Within ML-r2SCAN+rVV10, BaAg2SnTe2S2 (C2) is found to have an average electron effective mass of 0.33 mₑ.
BiHgO2Cl (P21/m) was studied in ML-r2SCAN, where its average electron effective mass equals 0.58 mₑ.
Within ML-HSE06 with spin-orbit coupling where it matters, over all directions, SrBeO₂ (I4̄2d) is found to have an average electron effective mass of 0.54 mₑ.
Li2NaCrCl6 (R-3) was studied in ML-r2SCAN+rVV10, where its average electron effective mass equals 6.2 mₑ.
Ga₆Al₇Sb₁₃ (R3) was studied in ML-r2SCAN+rVV10, where its average electron effective mass equals 0.198 mₑ.
Na₂CaTiS₄ (Fddd) was studied in ML-r2SCAN+rVV10, where its average electron effective mass equals 1.68 mₑ.
Na₂SrZn₂S₄ (C2/m) was studied in ML-r2SCAN, where its average electron effective mass equals 0.31 mₑ.
Sr₂MgWN₄ (Pmmn) was studied in ML-r2SCAN, where its average electron effective mass equals 0.74 mₑ.